Estimates, from a fitted model

Columns: ML-estimated lattice constant c [Å]; ML-estimated volume per atom [Å³]
MgCr2Se4 (R-3m) | 14.25, 21.6
Ga0.97In0.03N (P63mc) | 6.56, 11.61
ErB2SbPt2 (I4/mmm) | 9.63, 15.40
Ca8Re2S24W3 (R-3m) | 13.51, 23.3
LiBr0.7I0.3 (P63mc) | 8.79, 26.7
Ho6RuF2 (P-62m) | 6.22, 22.2
LiSe3 (P-3c1) | 7.20, 22.9
PrCuAs (P63mc) | 8.87, 20.7